Surrogate-model predictions

[ML-estimated HSE06] hexagonal boron nitride, S_N–Ca_B pair: Eb for Fermi level at the valence band maximum (isolated defects minus complex) = 0.6 eV
[ML-estimated HSE06] monoclinic hafnium oxide, Sr_Hf–As_O pair: Eb for Fermi level in the middle of the gap (isolated defects minus complex) = 0.29 eV